* tetragonal CaCu₈Bi₄ (#87): ML-DFT-r2SCAN least unscreened plasma energy over polarisations 3.2 eV
* tetragonal TaPtPd₆ (#139): ML-DFT-r2SCAN least unscreened plasma energy over polarisations 3.6 eV
* La4CoPd2 (C2/m): ML-DFT-r2SCAN least unscreened plasma energy over polarisations 2.4 eV
* Ca2Ni4Mg3Sn (P3c1): ML-DFT-r2SCAN least unscreened plasma energy over polarisations 3.0 eV
* Y2Zr6ScNb3Ge12 (R3m): ML-DFT-r2SCAN least unscreened plasma energy over polarisations 1.9 eV
* orthorhombic Ca₃Zn₄Ga₄ (#71): ML-DFT-r2SCAN least unscreened plasma energy over polarisations 4.5 eV
* orthorhombic Sc₃AlZn₃Au₁₆ (#29): ML-DFT-r2SCAN least unscreened plasma energy over polarisations 3.5 eV
* orthorhombic PuPd₅ (#65): ML-DFT-r2SCAN least unscreened plasma energy over polarisations 2.8 eV
* tetragonal Y₂Zn₅Ga₄FeNiPd (#129): ML-DFT-r2SCAN least unscreened plasma energy over polarisations 2.8 eV
* orthorhombic La₆Pd₅ (#65): ML-DFT-r2SCAN least unscreened plasma energy over polarisations 2.7 eV
* orthorhombic Sc₃MoCu₇ (#63): ML-DFT-r2SCAN least unscreened plasma energy over polarisations 2.2 eV
* hexagonal Tb₃Al (#194): ML-DFT-r2SCAN least unscreened plasma energy over polarisations 2.7 eV
* hexagonal DyMg₄Cu₄ (#183): ML-DFT-r2SCAN least unscreened plasma energy over polarisations 3.9 eV
* trigonal Zr₂Co₃Ni₆Bi (#164): ML-DFT-r2SCAN least unscreened plasma energy over polarisations 1.9 eV
* monoclinic CaNiZn (#12): ML-DFT-r2SCAN least unscreened plasma energy over polarisations 3.4 eV
* orthorhombic Zr₂Zn₄In₅ (#71): ML-DFT-r2SCAN least unscreened plasma energy over polarisations 3.4 eV
* tetragonal Ga₅Co₃Cu₂Pt₃Au (#107): ML-DFT-r2SCAN least unscreened plasma energy over polarisations 3.5 eV
* LaZn4Sn6 (I-42m): ML-DFT-r2SCAN least unscreened plasma energy over polarisations 3.2 eV
* Ba3MgZn (Cmcm): ML-DFT-r2SCAN least unscreened plasma energy over polarisations 2.2 eV
* Ca3Mg2Al (Cmmm): ML-DFT-r2SCAN least unscreened plasma energy over polarisations 4.1 eV
* monoclinic La₃ThSi₇Pd₁₅W (#12): ML-DFT-r2SCAN least unscreened plasma energy over polarisations 1.9 eV
* K14ZnSi (R3m): ML-DFT-r2SCAN least unscreened plasma energy over polarisations 2.0 eV
* orthorhombic Ca₅CrCoCu₄ (#71): ML-DFT-r2SCAN least unscreened plasma energy over polarisations 2.2 eV
* tetragonal LaRh₄Zn₈ (#139): ML-DFT-r2SCAN least unscreened plasma energy over polarisations 3.5 eV
* orthorhombic Pd₇InSb₂ (#38): ML-DFT-r2SCAN least unscreened plasma energy over polarisations 3.7 eV
* orthorhombic Mg₈MnIn₁₁Ag₄Pd₂ (#35): ML-DFT-r2SCAN least unscreened plasma energy over polarisations 4.0 eV
* rhombohedral AgZn₆Ga₈ (#148): ML-DFT-r2SCAN least unscreened plasma energy over polarisations 5.7 eV
* YAu3Ga (P21/m): ML-DFT-r2SCAN least unscreened plasma energy over polarisations 3.6 eV
* rhombohedral Y₄Rh₉Ge₅ (#166): ML-DFT-r2SCAN least unscreened plasma energy over polarisations 2.2 eV
* orthorhombic ZnIn₁₄CoNi₁₄Sn₂ (#38): ML-DFT-r2SCAN least unscreened plasma energy over polarisations 3.0 eV
* tetragonal CaPdPtGe₂ (#119): ML-DFT-r2SCAN least unscreened plasma energy over polarisations 4.8 eV
* monoclinic Al₂Ga₄Os₃Ru₃ (#10): ML-DFT-r2SCAN least unscreened plasma energy over polarisations 5.4 eV